Surrogate-model predictions

{"formula": "Si (silicon)", "case": "migration of the W interstitial, neutral charge state", "xc": "ML-DFT-r2SCAN", "migration barrier [eV]": 1.97}
{"formula": "SrTiO3", "sg": "I4/mcm", "case": "Se migration by the vacancy mechanism, tetragonal, on O's site, paired with a vacancy of O, charge +2", "xc": "estimated DFT-r2SCAN", "migration barrier [eV]": 1.21}
{"formula": "rutile germanium dioxide", "sg": "#136", "case": "migration of the C interstitial, 4+ charge state", "xc": "ML-predicted DFT-r2SCAN", "migration barrier [eV]": 1.25}
{"formula": "MgO (magnesium oxide)", "case": "migration of the Co interstitial, 2+ charge state", "xc": "ML-DFT-HSE06", "migration barrier [eV]": 0.59}
{"formula": "zinc-blende boron arsenide", "sg": "#216", "case": "migration of the Hf interstitial, 2+ charge state", "xc": "ML-DFT-r2SCAN", "migration barrier [eV]": 2.34}
{"formula": "monoclinic hafnium oxide", "sg": "#14", "case": "migration of the Pd interstitial, neutral charge state", "xc": "ML-DFT-HSE06", "migration barrier [eV]": 2.32}
{"formula": "anatase titanium dioxide", "sg": "#141", "case": "migration of the As interstitial, 3+ charge state", "xc": "estimated DFT-HSE06", "migration barrier [eV]": 1.48}
{"formula": "rhombohedral yttrium oxyfluoride", "sg": "#166", "case": "migration of the W interstitial, 2+ charge state", "xc": "ML-predicted DFT-r2SCAN", "migration barrier [eV]": 1.78}
{"formula": "SiC", "sg": "F-43m", "case": "O migration by the interstitial mechanism, 3C, charge +2", "xc": "surrogate DFT-HSE06", "migration barrier [eV]": 3.6}
{"formula": "ordered zinc-blende Si₀.₅Ge₀.₅", "sg": "#216", "case": "migration of the Cr interstitial, 2+ charge state", "xc": "estimated DFT-r2SCAN", "migration barrier [eV]": 0.75}
{"formula": "hexagonal lanthanum oxide", "sg": "#164", "case": "migration of the Pd interstitial, 3+ charge state", "xc": "estimated DFT-r2SCAN", "migration barrier [eV]": 1.26}
{"formula": "InP (indium phosphide)", "case": "migration of the Ni interstitial, neutral charge state", "xc": "ML-predicted DFT-r2SCAN", "migration barrier [eV]": 0.75}